Surrogate-model predictions

{"compound": "film of tetragonal Ir3Si(001) on orthorhombic HfSi(210)", "method": "ML-estimated r²SCAN+rVV10", "interfacial work of separation [J m-2]": 5.06}
{"compound": "Pm-3m Pd3Sn(110) on Pm-3m YMg(110)", "method": "ML-estimated r²SCAN+rVV10", "interfacial work of separation [J m-2]": 3.84}
{"compound": "film of rhombohedral Y2C(0001) on orthorhombic Sc2S3(001)", "method": "ML-estimated r²SCAN+rVV10", "remark": "this method failed a lab check: work of separation", "interfacial work of separation [J m-2]": 1.61}
{"compound": "film of cubic HfB12(111) on hexagonal HfB2(0001)", "method": "ML-estimated r²SCAN+rVV10", "interfacial work of separation [J m-2]": 8.65}